Q: What does ML-HSE06 give for HfVTe$_{4}$ in P2/m, No. 10?
A: The estimated electronic band gap is 0.00 eV.